According to ML-r2SCAN, an Ag3Mo electrode on a-HfO2 (remark: a learned potential made the glass) has an unrelaxed Wad of 0.72 J/m^2.

At the ML-r2SCAN level, a crystalline Re3W electrode on a-Al2O3 (remark: a learned potential made the glass) shows an unrelaxed Wad of 2.09 J/m^2.